ML MoS₂ covered by amorphous Mg₀.₉Ti₀.₁O₁.₁
functional: ML-r2SCAN with hybrid band edges
remark: a learned potential made the glass; this method failed a lab check
conduction-band offset (insulator minus the semiconductor): 3.12 eV

SiGe covered by amorphous DyLaO₃
functional: ML-r2SCAN with hybrid band edges
remark: a learned potential made the glass; this method failed a lab check; 4f levels left out
conduction-band offset (insulator minus the semiconductor): 2.06 eV

Ge covered by amorphous Al₀.₇Ga₀.₃O₁.₅
functional: ML-r2SCAN with hybrid band edges
remark: a learned potential made the glass; this method failed a lab check
conduction-band offset (insulator minus the semiconductor): 1.76 eV

amorphous Si1O1.22P0.52 on Ga2AsSb
functional: ML-r2SCAN with hybrid band edges
remark: a learned potential made the glass; this method failed a lab check
conduction-band offset (insulator minus the semiconductor): 3.44 eV